crystal  symmetry  case  functional  remark  result
RbMgP3O9  P-6c2  -  ML-r2SCAN  without LO-TO splitting  maximum zone-center phonon frequency (no LO-TO splitting) 1318 1/cm
Pt-Ir compound Pt3Ir  Pmmn  (010) facet  an ML model of the study of adsorption in HSE06+D4 (starting from r2SCAN+rVV10's structures)  -  energy of adsorption of sulfur from D4-corrected HSE06 -2.01 eV
RbCuUSe3  Cmcm  -  ML-r2SCAN+rVV10  -  mh* 4.3 m₀
ZnC2O4 (zinc oxalate)  P21/c  sulfur incorporated on the oxygen sublattice (SO)  ML-r2SCAN with HSE06 band edges  further charges may be stable  charge-state transition level (0/-) referenced to the VBM 4.62 eV
Mg2InSbO6  R3  -  ML-r2SCAN  -  isotopically pure average lattice thermal conductivity at 300 K (r2SCAN, BTE) 11.8 W/mK
Cs2Y3Al2TcAs2O14  Pm  -  ML-r2SCAN  -  enthalpy of formation -2.65 eV atom⁻¹
tetragonal CuAl2 (211) on top of cubic ZrB12 (100), fit 4  -  -  ML-r2SCAN+rVV10  this method failed a lab check  ideal work of separation 2.93 J m⁻²
ordered Ga0.75Al0.25P  I-42m  oxygen incorporated on the phosphorus sublattice (OP)  ML-HSE06  further charges may be stable  charge-state transition level (0/-) referenced to the VBM 1.61 eV
FeSn on Cd2SeTe(001)  -  -  ML-r2SCAN with HSE06 band edges  this method failed a lab check  Schottky barrier height for electrons 0.05 eV
Ni3AlB6O  R3m  -  ML-r2SCAN  -  elastic shear modulus 103 GPa
Rb2Na2AgF5  R-3m  -  ML-r2SCAN  -  mh* 12.7 m₀
Cd2Se3S  P21  at 300 K  ML-r2SCAN  -  isotope-pure lattice thermal conductivity (LTC) 1.47 W/mK
double-layer LiNH3Br  -  -  ML-r2SCAN+rVV10  this method failed a lab check  W_sep 0.303 J m⁻²
double-layer AcSe3  -  -  ML-r2SCAN+rVV10  this method failed a lab check  W_sep 0.324 J m⁻²
ZrTi2CrMoW7  P4bm  -  ML-r2SCAN  -  elastic shear modulus 93 GPa
MgFe6NiGeC2  R-3m  -  ML-r2SCAN  -  enthalpy of formation 0.07 eV atom⁻¹